Rough figures, taken from calculations and perturbed at random

Formula & Symmetry & System & Theory & Remark & Result \\
\hline
GaP & - & lanthanum diffusing interstitially, 3+ charge state & approximate r2SCAN & - & migration barrier (in all three dimensions) 0.57 eV \\
GaAs & - & Cu$_{\mathrm{Ga}}$-Zn$_{\mathrm{Ga}}$ pair & approximate HSE06 & - & binding energy (positive if they attract) (between neutral defects) -0.12 eV \\
Cu$_2$O & Pn$\bar{3}$m & hydrogen diffusing interstitially, cuprite, 1+ charge state & approximate r2SCAN & - & migration barrier (in all three dimensions) 0.27 eV \\
monoclinic HfO$_2$ & P2$_1$/c & Ca$_{\mathrm{Hf}}$-Sr$_{\mathrm{Hf}}$ pair & approximate HSE06 & the host may rearrange around Ca_Hf–Sr_Hf(-2) & transition level below conduction band (-2/-4) 3.77 eV \\